Estimated by a model fitted to DFT

HfSiO4 (I41/amd), S migration by the vacancy mechanism, zircon-type, on O's site, paired with a vacancy of O, charge -2 by ML-predicted r2SCAN → activation energy for migration 4.38 eV
monoclinic HfO2, extra Be atom between lattice sites in the first coordination shell of C at a site normally held by O by ML-estimated HSE06 (remark: shallow levels aren't counted) → ε(0/-2) − E_V 5.26 eV
2H-MoS2 (P63/mmc), Re on Mo's site next to Sn on Mo's site by ML-estimated HSE06 → complex binding energy, Re_Mo(+1) + Sn_Mo(-1) → Re_Mo–Sn_Mo(0) 0.43 eV
2H-WS2 (P63/mmc), boron at a tungsten site next to yttrium substituting for tungsten by ML-HSE06 (remark: shallow levels aren't counted) → transition level below conduction band (-2/-3) 0.26 eV
diamond (C), Be replacing a C atom paired with a Bi atom occupying a C site by ML-predicted HSE06 → reaction energy gain for Be_C(0) + Bi_C(+1) → Be_C–Bi_C(+1) 5.45 eV
Ge, Fe(Ge) diffusing via V(Ge) with charge 0, diamond-cubic by estimated r2SCAN → migration barrier 0.93 eV
ceria (CeO2), Cd_Ce-Ti_Ce pair by ML-HSE06 → binding energy in the neutral charge state 0.75 eV
wurtzite GaN, Sr_Ga substitution next to a N atom at an interstitial site by ML-HSE06 → binding energy for E_F pinned at mid-gap 0.8 eV